Output of a DFT surrogate for known or invented materials (not first-principles results):

interface of In₀.₇₅Ga₀.₂₅As₀.₈₁₂₅Sb₀.₁₈₇₅ with AlGaSb (Al content 6.25%), strained to In₀.₄₃₇₅Ga₀.₅₆₂₅Sb (001); ML-HSE06 with spin–orbit coupling (remark: this method failed a lab check); hole barrier from In₀.₇₅Ga₀.₂₅As₀.₈₁₂₅Sb₀.₁₈₇₅ into Al₀.₀₆₂₅Ga₀.₉₃₇₅Sb: -0.26 eV